Machine-learning estimates, not calculations

{"compound": "CdS(100) (F-43m) on Sr2Sn(001) (Pnma)", "method": "ML-estimated r2SCAN+rVV10", "ideal work of separation [J/m^2]": 1.2}